| formula | symmetry | functional | work function [eV] |
|---|---|---|---|
| Ce4Co3Te4IrWI6(011) | P1 | ML-r2SCAN meta-GGA | 4.44 |